Output of a DFT surrogate for materials that may not exist (not calculations).

Ge/Si0.28125Ge0.71875 on InP(001); ML-HSE06+SOC (remark: this method failed a lab check); ΔE_c (Si0.28125Ge0.71875 relative to Ge) 0.02 eV
GaGeTe2 (R3m); ML-DFT-r2SCAN; predicted E_g 0.00 eV
GaSb(001)–VRh3 interface; ML-DFT-r2SCAN; specific interface energy γ_i 0.32 J m⁻²
N18H20Li2O12 (P-1); ML-r2SCAN+rVV10; effective hole mass 10.4 m_e
ThZn3Si2Ni2Pd (P4/nmm), (101) surface; ML-DFT-r2SCAN; WF 3.85 eV
Rb2NaRhCl6 (P-3m1); ML-DFT-r2SCAN; ε_∞ (r2SCAN) 2.92
Sn2ThMoO6 (P2_1/c); ML-r2SCAN+U; bulk modulus B 72 GPa
Rb2Y2Te3Se (P3m1); ML-r2SCAN+rVV10; predicted E_g 1.56 eV